Estimates, from a fitted model

Table. ML-estimated phonon thermal conductivity [W/(m K)].
Ge0.909Sn0.101Te [R3m, No. 160] | 1.37
Co0.005Pt0.995As2 | 19.1
PrCo1.8As0.1Sb1.9 | 3.25
Ce0.91Ru4P0.1Sb11.87 | 1.79
Hf2Ru12P6.84Ge0.16 | 4.46
Ga0.06Cu2Ge0.94Se3 | 2.13
Na2CdIn | 1.21
YNi0.72Co0.08Sb2 | 1.86
CePtSn3.4Zn0.6 [Cmcm, No. 63] | 1.80
Cd0.6Zn0.4Ag2GeTe4 [I-42m, No. 121] | 0.63
CdTi(NRe)2 [F-43m] | 8.5
GeTeO | 2.84
CaIn2Sb2 [P63/mmc, No. 194] | 1.97
LiGaGeSe4 [I-4] | 2.98
Zr0.19Hf0.81Se2 | 3.06
ScFeC | 20.9
CuCd0.25Zn0.75GaSe3 | 4.01
NbPtRu2 [Fm-3m, No. 225] | 13.9
KGa9Pd2 [P6/mmm, No. 191] | 1.99
Sr2.25Ba0.75Sb2O6 | 1.37
Ce0.91Fe4Sb11.89As0.08 | 1.53
HfTeSe | 2.64
NaZn0.15Mg0.85Sb | 1.25
PdGa3 | 1.77